Output of a DFT surrogate for materials that may not exist:

Within ML-r2SCAN+rVV10 with HSE06 band edges, CuAu(101) on Li2O(111) (antifluorite structure) is found to have an electron barrier of 5.2 eV.
Within ML-r2SCAN+rVV10 with HSE06 band edges, Al3Sc(111) on Nb2O5(111) (B-type pentoxide structure) is found to have an electron barrier of 0.3 eV.
Within ML-r2SCAN+rVV10 with HSE06 band edges, monazite-structured LaPO4 (010) with a K (110) overlayer is found to have an electron barrier of 1.9 eV.
lithium metasilicate-structured Li2SiO3 (100) with a Ni (111) overlayer was studied in ML-r2SCAN+rVV10 with HSE06 band edges, where its electron barrier equals 3.4 eV.